Estimates from a network trained on simulations (not first-principles results)

Task: estimate the ML-DFT (r2SCAN) result for amorphous Ta29Ag53S18 (remark: a learned potential made the glass).
Answer: static relative permittivity εr 19.4

Task: estimate the ML-r²SCAN+rVV10 result for bilayer Lu2CCl2 (remark: this method failed a lab check).
Answer: ideal work of separation 0.236 J m-2